- osmium(0001)/monolayer palladium diselenide contact: ML-r²SCAN+rVV10 unrelaxed work of separation 3.63 J/m²
- VRuP in Pnma, orthorhombic: ML-DFT-r2SCAN (remark: without LO-TO splitting) highest zone-center phonon 425 cm⁻¹
- Sb38Te36As16Si10 glass: an ML model of a learned potential density 5.52 g/cm³
- PdSeO3 (palladium selenite) in C2/m, monoclinic, T/K = 300: ML-r²SCAN+rVV10 isotopically pure lattice thermal conductivity 4.6 W/(m K)
- Fe60Ta26B14 glass: ML-DFT-r2SCAN (remark: a learned potential made the glass) density 10.97 g/cm³
- InGa3P4 in P-43m, P vacancy: ML-r²SCAN with HSE06 band edges (remark: further charges may be stable) transition level above valence band (+1/0) 1.11 eV
- Pt3In2P2 in R-3m: ML-r²SCAN+rVV10 bulk modulus 133 GPa
- α-CaF2(111)/tetragonal zinc cyanamide (110) stack: ML-r²SCAN+rVV10 with HSE06 band edges valence offset (film less substrate) -3.07 eV